# Machine-learning estimates for possibly hypothetical materials (not first-principles results)

1. ordered In1.5Ga0.5O3 (R-3), Sn_In, at the allowed chemical potentials that minimize its formation energy: ML-r²SCAN with HSE06 band edges (remark: further charges may be stable) formation energy (E_F = E_g/2) -1.50 eV
2. Ba2YSbO6 (Fm-3m), Sr on Ba's site, in the growth that favours it most: ML-r²SCAN with HSE06 band edges (remark: further charges may be stable) formation energy (E_F = E_g/2) 0.16 eV
3. Bi2S3 (Pnma), interstitial H: an ML model of the study of a defect (r²SCAN+rVV10, against HSE06's band edges) (remark: further charges may be stable) E_form (mid-gap Fermi level, growth conditions favoring the defect) 0.47 eV
4. ordered Cd0.5Zn0.5Te (P-4m2), In_Cd, at the allowed chemical potentials that minimize its formation energy: ML-r²SCAN+rVV10 with HSE06 band edges (remark: further charges may be stable) formation energy (E_F = E_g/2) 0.16 eV
5. ordered CuInSe1.5S0.5 (C2), Mn_Cu, at the allowed chemical potentials that minimize its formation energy: ML-r²SCAN with HSE06 band edges (remark: further charges may be stable) formation energy (E_F = E_g/2) -0.02 eV
6. ordered CaMg1.5Cd2.5Se5 (I-42m), Se_Cd, at the allowed chemical potentials that minimize its formation energy: ML-r²SCAN+rVV10 with HSE06 band edges (remark: further charges may be stable) formation energy (E_F = E_g/2) 1.64 eV
7. MoFe2P12 (Pbcn), As_P, at the allowed chemical potentials that minimize its formation energy: ML-r²SCAN with HSE06 band edges (remark: further charges may be stable) formation energy (E_F = E_g/2) 0.24 eV
8. Ti2Sb4Se7S2 (Cmm2), As_S, at the allowed chemical potentials that minimize its formation energy: ML-r²SCAN+rVV10 with HSE06 band edges (remark: further charges may be stable) formation energy (E_F = E_g/2) 0.39 eV
9. pyrochlore lutetium stannate, Lu_i, at the allowed chemical potentials that minimize its formation energy: ML-r²SCAN with HSE06 band edges (remark: further charges may be stable) formation energy (E_F = E_g/2) 3.65 eV
10. GaSi3Sb (Cc), Ga_i, at the allowed chemical potentials that minimize its formation energy: ML-r²SCAN+rVV10 with HSE06 band edges (remark: further charges may be stable) formation energy (E_F = E_g/2) 2.36 eV
11. HgP2 (Pna21), Hg_i, at the allowed chemical potentials that minimize its formation energy: ML-r²SCAN+rVV10 with HSE06 band edges (remark: further charges may be stable) formation energy (E_F = E_g/2) 2.19 eV
12. Rb2In2TeN3 (P-1), As_Te, at the allowed chemical potentials that minimize its formation energy: ML-r²SCAN with HSE06 band edges (remark: further charges may be stable) formation energy (E_F = E_g/2) 0.86 eV
13. tungsten(VI) oxide (Pnma), Te_O: an ML model of the study of a defect (r²SCAN, against HSE06's band edges) (remark: further charges may be stable) E_form (mid-gap Fermi level, growth conditions favoring the defect) 0.23 eV
14. HgMo3Se6 (C2/m), Se_Hg, at the allowed chemical potentials that minimize its formation energy: ML-r²SCAN with HSE06 band edges (remark: further charges may be stable) formation energy (E_F = E_g/2) 0.97 eV
15. ordered GeTe0.5Se0.5 (Pm), H_i, at the allowed chemical potentials that minimize its formation energy: ML-r²SCAN+rVV10 with HSE06 band edges (remark: further charges may be stable) formation energy (E_F = E_g/2) 1.36 eV
16. silver chromium diselenide (R-3m), Li_i: an ML model of the study of a defect (r²SCAN, against HSE06's band edges) (remark: further charges may be stable) E_form (mid-gap Fermi level, growth conditions favoring the defect) 0.91 eV
17. Cd4BeS5 (I-4), V_Cd, at the allowed chemical potentials that minimize its formation energy: ML-r²SCAN with HSE06 band edges (remark: further charges may be stable) formation energy (E_F = E_g/2) 1.85 eV
18. In2GeSe (I-42d), F on Se's site, in the growth that favours it most: ML-r²SCAN+rVV10 with HSE06 band edges (remark: further charges may be stable) formation energy (E_F = E_g/2) 0.90 eV
19. zirconium dioxide (Pca21), Ta_Zr, at the allowed chemical potentials that minimize its formation energy: ML-r²SCAN with HSE06 band edges (remark: further charges may be stable) formation energy (E_F = E_g/2) -0.94 eV
20. quicklime (Fm-3m), S_O, at the allowed chemical potentials that minimize its formation energy: ML-r²SCAN with HSE06 band edges (remark: further charges may be stable) formation energy (E_F = E_g/2) 1.98 eV
21. P2Te4O13 (P21/c), F_O, at the allowed chemical potentials that minimize its formation energy: ML-r²SCAN with HSE06 band edges (remark: further charges may be stable) formation energy (E_F = E_g/2) 0.46 eV
22. Ba2La2Te4P2S (C2/m), H_i, at the allowed chemical potentials that minimize its formation energy: ML-r²SCAN+rVV10 with HSE06 band edges (remark: further charges may be stable) formation energy (E_F = E_g/2) 1.15 eV
23. ordered Mg0.75Hg0.25S (P-43m), H_S: an ML model of the study of a defect (r²SCAN, against HSE06's band edges, with one trapped carrier's self-interaction removed) (remark: further charges may be stable) E_form (mid-gap Fermi level, growth conditions favoring the defect) 1.66 eV
24. Y3InO6 (R-3), Te_i: an ML model of the study of a defect (r²SCAN, against HSE06's band edges) (remark: further charges may be stable) E_form (mid-gap Fermi level, growth conditions favoring the defect) 4.76 eV
25. ordered ZnTe0.2S0.8 (I-4m2), Ho_Zn, at the allowed chemical potentials that minimize its formation energy: ML-r²SCAN+rVV10 with HSE06 band edges (remark: further charges may be stable) formation energy (E_F = E_g/2) 1.34 eV
26. lithium perrhenate (C2/m), H_i, at the allowed chemical potentials that minimize its formation energy: ML-r²SCAN with HSE06 band edges (remark: further charges may be stable) formation energy (E_F = E_g/2) 0.50 eV
27. ordered LiInTe1.5S0.5 (C2), V_Te, at the allowed chemical potentials that minimize its formation energy: ML-r²SCAN+rVV10 with HSE06 band edges (remark: further charges may be stable) formation energy (E_F = E_g/2) 1.48 eV
28. IrPS (P213), C_S, at the allowed chemical potentials that minimize its formation energy: ML-r²SCAN with HSE06 band edges (remark: further charges may be stable) formation energy (E_F = E_g/2) 3.36 eV
29. ordered In0.125Ga0.875As (F-43m), Rh_Ga, at the allowed chemical potentials that minimize its formation energy: ML-r²SCAN with HSE06 band edges (remark: further charges may be stable) formation energy (E_F = E_g/2) 1.97 eV
30. MgZnTe2 (P-4m2), N on Te's site: an ML model of the study of a defect (r²SCAN+rVV10, against HSE06's band edges, with one trapped carrier's self-interaction removed) (remark: further charges may be stable) E_form (mid-gap Fermi level, growth conditions favoring the defect) 1.48 eV
31. ordered Mg0.5Cd0.5Te (R3m), H_i: an ML model of the study of a defect (r²SCAN, against HSE06's band edges) (remark: further charges may be stable) E_form (mid-gap Fermi level, growth conditions favoring the defect) 2.02 eV
32. MgZrN2 (R-3m), Ga on N's site, in the growth that favours it most: ML-r²SCAN with HSE06 band edges (remark: further charges may be stable) formation energy (E_F = E_g/2) 4.33 eV